Properties predicted by machine learning for real and hypothetical materials:

ML-r2SCAN meta-GGA run on AgAlSiO4 (space group R3c) finished: total (electronic + ionic) dielectric constant = 4.55
ML-r2SCAN meta-GGA run on Hf3GeO8 (space group P2/c) finished: total (electronic + ionic) dielectric constant = 20.4
ML-r2SCAN meta-GGA run on Rb₂GeF₄ (space group Cmcm) finished: total (electronic + ionic) dielectric constant = 9.7
ML-r2SCAN meta-GGA run on Ba₂Hf₃O₈ (space group C2/m) finished: total (electronic + ionic) dielectric constant = 15.4
ML-r2SCAN meta-GGA run on RbNaNdTaO₅ (space group P2₁/c) finished: total (electronic + ionic) dielectric constant = 12.6
ML-r2SCAN and r2SCAN+rVV10 run on Al₅In₂Ag₃Te₃S₉ (space group P1̄) finished: total (electronic + ionic) dielectric constant = 8.9
ML-r2SCAN and r2SCAN+rVV10 run on Ba₂InIrS₅ (space group Cmc2₁) finished: total (electronic + ionic) dielectric constant = 14.3
ML-r2SCANh run on Cd₄In₆Sb₁₂Te (space group I4̄3m) finished: total (electronic + ionic) dielectric constant = 15.1
ML-r2SCAN and r2SCAN+rVV10 run on Y₂Te₃ (space group C2/m) finished: total (electronic + ionic) dielectric constant = 17.1
ML-r2SCAN+U and HSE06 run on MnCrGeF₆ (space group Cc) finished: total (electronic + ionic) dielectric constant = 7.7
ML-r2SCAN+U and HSE06 run on Zr2GeSbO6 (space group P21/m) finished: total (electronic + ionic) dielectric constant = 22.1
ML-r2SCAN meta-GGA run on In₃ScO₆ (space group Cmmm) finished: total (electronic + ionic) dielectric constant = 13.6
ML-r2SCAN meta-GGA run on K₂Au₂TiTe₄ (space group P4₂/mcm) finished: total (electronic + ionic) dielectric constant = 13.1
ML-r2SCAN meta-GGA run on La₂YHo₉Se₁₈ (space group P2/c) finished: total (electronic + ionic) dielectric constant = 16.7
ML-r2SCAN meta-GGA run on Sr₃ZnIrO₆ (space group C2/c) finished: total (electronic + ionic) dielectric constant = 15.7
ML-HSE06 hybrid DFT run on Zr7SiNb8O24N8 (space group P1) finished: total (electronic + ionic) dielectric constant = 26.7